Calculated results with some random noise added

| formula | space group | system | functional | E_mig along [0 0 1] [eV] |
|---|---|---|---|---|
| hafnium oxide | Pca2₁, orthorhombic | oxygen-vacancy-assisted migration of oxygen-site carbon, polar orthorhombic, charge state 0 | approximate hybrid DFT (HSE06) | 1.87 |